Surrogate-model predictions

ML-estimated HSE06 predicts that fluorine at the oxygen position neighboring tungsten at the gallium position in beta-Ga2O3 has a pairing energy (Fermi level at the host's own trapped hole's level, > 0 is attractive) of -1.25 eV.

ML-HSE06 predicts that the potassium interstitial neighboring the oxygen interstitial in 4H-SiC has a pairing energy (K_{i}⁺ + O_{i}⁰ ⇌ (K_{i}-O_{i})⁺, > 0 is attractive) of 0.73 eV.

estimated HSE06 predicts that a vacancy of N next to interstitial Be in wurtzite GaN [P63mc] has a pairing energy (neutral defects, > 0 is attractive) of 2.69 eV.

ML-HSE06 gives Sc on Hf's site next to Si on Hf's site in monoclinic HfO2 [P21/c] a pairing energy (Sc_{Hf}⁻ + Si_{Hf}⁻ ⇌ (Sc_{Hf}-Si_{Hf})²⁻, > 0 is attractive) of 0.07 eV.

ML-HSE06 gives a substitutional gold atom neighboring the nitrogen interstitial in diamond cubic Si a pairing energy (Au_{Si}⁻ + N_{i}⁰ ⇌ (Au_{Si}-N_{i})⁻, > 0 is attractive) of 1.41 eV.

surrogate HSE06 predicts that cadmium at the hafnium position neighboring fluorine at the oxygen position in monoclinic ordered Hf0.5Zr0.5O2 [Pc] (ordered arrangement of the alloy atoms) has a pairing energy (Cd_{Hf}⁰ + F_{O}⁺ ⇌ (Cd_{Hf}-F_{O})⁺, > 0 is attractive) of 0.48 eV.

ML-estimated HSE06 predicts that the chromium interstitial neighboring the lithium interstitial in wurtzite ZnO has a pairing energy (neutral defects, > 0 is attractive) of 0.27 eV.

surrogate HSE06 predicts that B on Al's site next to Mo on Al's site in α-Al2O3 [R-3c] has a pairing energy (B_{Al}⁰ + Mo_{Al}²⁺ ⇌ (B_{Al}-Mo_{Al})²⁺, > 0 is attractive) of 0.61 eV.

ML-HSE06 gives barium at the boron position neighboring the nitrogen vacancy in h-BN a pairing energy (E_F at midgap, > 0 is attractive) of 5.34 eV.

estimated HSE06 gives boron at the zirconium position neighboring lanthanum at the zirconium position in monoclinic ZrO2 [P2_1/c] a pairing energy (B_{Zr}⁺ + La_{Zr}⁰ ⇌ (B_{Zr}-La_{Zr})⁺, > 0 is attractive) of 1.82 eV.

ML-predicted HSE06 gives barium at the aluminum position neighboring titanium at the aluminum position in 2H-AlN a pairing energy (Ba_{Al}⁻ + Ti_{Al}⁰ ⇌ (Ba_{Al}-Ti_{Al})⁻, > 0 is attractive) of 0.27 eV.

surrogate HSE06 predicts that chlorine at the oxygen position neighboring sodium at the magnesium position in cubic magnesium oxide MgO [Fm-3m] has a pairing energy (neutral defects, > 0 is attractive) of 6.91 eV.

ML-predicted HSE06 gives the gallium vacancy neighboring the gallium vacancy in monoclinic indium gallium zinc oxide InGaZnO4 [P2/m] (ordered arrangement of the alloy atoms) a pairing energy (V_{Ga}⁻ + V_{Ga}⁰ ⇌ (V_{Ga}-V_{Ga})⁻, > 0 is attractive) of 1.38 eV.